Machine-learning estimates, not calculations

Task: estimate the ML-estimated HSE06 result for the V_O-Cu_i complex in α-Al2O3 (remark: shallow levels aren't counted).
Answer: location of ε(+2/+1) above the valence band edge 3.01 eV

Q: What does surrogate HSE06 give for a single Nb atom replacing Zn as a nearest neighbour of a single Na interstitial in wurtzite ZnO?
A: The complex binding energy with E_F at mid-gap is -1.19 eV.

Task: estimate the ML-estimated HSE06 result for the B_Si-Ga_Si pair in Si-I.
Answer: pair binding energy (B_Si(-1) + Ga_Si(-1) + 2 h⁺ → B_Si–Ga_Si(0)) 0.2 eV

Q: What does ML-predicted r2SCAN give for P(i) in charge state +3 in TiO2 (anatase)?
A: The diffusion barrier is 1.65 eV.